We used a machine-learned model to estimate what the named method would give for every value below; these are not calculations or measurements. Some random noise has been added.

The segregation energy (energy change on moving the dopant from inside the semiconductor to its most stable interface site) obtained with ML-predicted r²SCAN for vanadium at an interstitial site located at the silicon(001)/Ni₃Sn₄ boundary (remark: an idealized interface) is -1.9 eV.
Within ML-predicted HSE, the total complex binding energy (summed formation energies of the neutral constituents minus that of the neutral cluster) for the vacancy-centred Zn2As2V cluster in diamond-cubic Ge (Fd-3m, #227) comes to 5.20 eV.
Using ML-predicted r²SCAN, we find that the segregation energy (minimum dopant energy over interface sites minus its energy within the semiconductor) for palladium at an interstitial site at the junction of yttrium monosilicide and germanium(001) (remark: an idealized interface) is -1.6 eV.
Next is a Mo–Al defect pair (Mo(Si)–Alᵢ) in Si, where ML-predicted HSE puts the binding energy (positive if they attract) (between neutral defects) at 2.4 eV.
In this work, the relaxed work of separation (impurity left on the energetically preferred surface) for tungsten(110) bonded to TaN-terminated ditantalum nitride (101̄1) with titanium at 2.1 atoms per nm² in between (remark: this method has passed no lab check, and failed one on pairs that react) at the ML-predicted r2SCAN+rVV10 level is 4.0 J m-2.
Within the ML-predicted HSE approximation, the E_b (neutral defects, energy released on pairing) for a Mo_Ga-Ptᵢ pair in GaAs takes the value 1.15 eV.
Within ML-predicted HSE, the vacancy-dopant cluster binding energy (amount by which the neutral cluster lies below all its isolated neutral parts) for the Ge2S2V cluster in Si-I comes to about 6.71 eV.
Checked the ML-predicted r2SCAN+rVV10 relaxed separation energy per unit area for the tin(100)/β-gallia-structured gallium oxide (100) interface after the addition of 2/3 ML of chlorine (remark: this method failed a lab check: a work of adhesion's change between two substrates) and got about 0.3 J m-2.
